These calculated values have been blurred a little, so none is exact.

The binding energy of the complex (Fermi level at the conduction band minimum, > 0 is attractive) that approximate DFT-HSE06 assigns to a pair made of Sr at the La position and Si at the Al position in rhombohedral LaAlO₃ (#167) is 0.34 eV.
The approximate r2SCAN+rVV10 result for the work of separation without relaxation of 1L-GeSe/NiAl (110) (remark: the sheet didn't stay whole) is about 1.9 J/m^2.
For the LaScO₃/Ag₀.₅K₀.₅TaO₃ heterojunction, coherently strained to (001)-oriented NdScO₃, approximate dielectric-dependent hybrid+SOC gives the VBO (LaScO₃ relative to K₀.₅Ag₀.₅TaO₃) as about -0.33 eV.
Modelling a pair made of interstitial Cu and Zr at the Si position in alpha-quartz SiO₂ (#154) with approximate DFT-HSE06, one finds that the binding energy of the complex (neutral defects, > 0 is attractive) is about 0.76 eV.
According to approximate r2SCAN+rVV10 with HSE06 band edges, the VBO (MoSi₂N₄ relative to Mg(OH)₂) for Mg(OH)2 on MoSi2N4 (remark: this method failed a lab check: barrier for holes) equals about -0.42 eV.
For Zr5Si3 on ZnO(000-1) (remark: this method failed its lab check), the p-type Schottky barrier height at the approximate r2SCAN with HSE06 band edges level of theory is 2.02 eV.
For a Σ11(113) grain boundary in Co with N at interstitial site 1 (2-fold supercell), the mean segregation energy ΔE_seg per point defect at the approximate r2SCAN (VASP) level of theory is about -0.74 eV.
For the migration barrier for 3D diffusion of Bᵢ migration in rock-salt TiN (#225), approximate DFT-r2SCAN yields 1.18 eV.
Density functional theory with approximate HSE06+SOC puts the CBO (In₀.₅Al₀.₃₁₂₅Ga₀.₁₈₇₅P relative to GaAs₀.₂₅P₀.₅Sb₀.₂₅) for the GaAs₀.₂₅P₀.₅Sb₀.₂₅/In₀.₅Al₀.₃₁₂₅Ga₀.₁₈₇₅P heterojunction, coherently strained to (001)-oriented GaAs at about -0.28 eV.
The predicted binding energy of the complex (neutral defects, > 0 is attractive) for a pair made of In at the Ga position and Hf at the Ga position in beta-Ga₂O₃ (#12), using approximate DFT-HSE06, is about 0.26 eV.
